Formula  Symmetry  Theory  Hole mass [m_e]
bismuth vanadium oxide (Bi$_{2}$V$_{4}$O$_{13}$)  C2/c, monoclinic  ML-DFT (r2SCAN)  2.5
H$_{20}$C$_{21}$N$_{4}$Cl$_{2}$O$_{4}$  P2$_{1}$, monoclinic  ML-r²SCAN+rVV10  12
lithium mercury iodide (Li$_{2}$HgI$_{4}$)  I$\bar{4}$2m, tetragonal  ML-r²SCAN+rVV10  1.4
AlTl$_{5}$TeBr$_{4}$Cl$_{2}$  P1, triclinic  ML-r²SCAN+rVV10  1.2
C$_{16}$H$_{8}$Cl$_{2}$Br$_{2}$O$_{2}$S$_{2}$  P$\bar{1}$, triclinic  ML-r²SCAN+rVV10  5
Sr7CaSn8F48  Fm-3m  ML-DFT (r2SCAN)  17
Mg$_{4}$TeSe$_{2}$S  I$\bar{4}$2m, tetragonal  ML-DFT (r2SCAN)  1.3
Tm2TeO6  P321  ML-DFT (r2SCAN)  9
calcium lutetium tantalum oxide (Ca$_{2}$LuTaO$_{6}$)  P2$_{1}$/m, monoclinic  ML-r²SCAN+U  2.3
magnesium hafnium fluoride (MgHfF$_{6}$)  Fm$\bar{3}$m, cubic  ML-DFT (r2SCAN)  4
aluminum zinc molybdenum fluoride (Al$_{2}$Zn$_{4}$MoF$_{17}$)  Pna2$_{1}$, orthorhombic  ML-r²SCAN+U  32
KLiGe$_{2}$F$_{6}$  C2/c, monoclinic  ML-DFT (r2SCAN)  4